Estimates, from a fitted model

For each compound: ML-estimated energy gap [electronvolts]; ML-estimated total thermal conductivity [W/(m K)]; ML-estimated highest zone-centre phonon frequency [cm^-1]; ML-estimated zero-frequency dielectric constant; ML-estimated Debye characteristic temperature [K]
ordered AgCl₀.₅I₀.₅ 2.63, 0.213, 164, 8.4, 106
monoclinic Sr₂Zn₀.₁₅Co₀.₈₅O₆H₆ (P2₁/c) 3.31, 1.53, 3627, 12.2, 389
Ba₂As₀.₉₆Sb₁.₀₄S₅ 1.95, 0.71, 399, 18.2, 216
C2/m MgSbClO2 4.03, 2.31, 694, 10.0, 295
Ga₀.₉₇Si₀.₀₃Se 2.12, 11.1, 351, 9.8, 212
BeO0.8S0.2 6.62, 30.8, 901, 8.2, 994
orthorhombic P₀.₄As₀.₆ (Cmce) 0.14, 13.0, 393, 15.8, 230
LuI₂.₈₅Cl₀.₁₅ 3.74, 0.85, 194, 7.0, 116
Ru₁.₂Sb₀.₈C₁₉O₉F₁₀ 2.32, 2.64, 2041, 4.35, 220
Rb₃NdAs₀.₆P₁.₄O₈ 6.01, 1.24, 1065, 9.8, 324
Cs₂Te₃Sn 1.44, 0.57, 205, 7.8, 103
KLi2Sb 1.49, 2.96, 337, 11.9, 271
Cs₁.₉₈K₀.₀₂Si₆Ge₃Te₁₄ 1.22, 0.65, 472, 14.9, 150
tetragonal BiCoTe₃ (P4mm) 0.08, 0.96, 211, 35.3, 166
orthorhombic Zn₃SiO (Pnma) 1.42, 4.78, 467, 23.2, 339
Bi₄B₂Cl₅ 1.40, 0.92, 847, 11.9, 135
Pb₂NiWO₆ 2.59, 1.74, 830, 46.5, 300
GaP0.65As0.35 2.07, 25.6, 371, 11.6, 400
Zn₃Si₂Te₆O₁₉ 4.14, 1.28, 918, 13.7, 310
P3m1 SrAlGe0.94Sn0.06H 0.68, 3.23, 1214, 19.5, 337
cubic Sr₃N₂ (Ia-3) 1.02, 2.47, 427, 15.4, 287
Ba₃Y₀.₇Sc₀.₃Nb₃O₁₂ 3.99, 1.05, 863, 40.7, 407
ZnSiGaN₃ 4.03, 15.4, 890, 10.0, 676
GdAg₄Ge₂AsO₁₀ 2.73, 1.07, 862, 10.9, 270